Estimates, from a fitted model

The ML-estimated volume per atom of ScU<sub>3</sub>As<sub>5</sub> is usually quoted as 21.0 Å³.
The ML-estimated formation enthalpy per atom of U<sub>2</sub>SnH<sub>4</sub>O<sub>10</sub> is usually quoted as -2.24 eV/atom.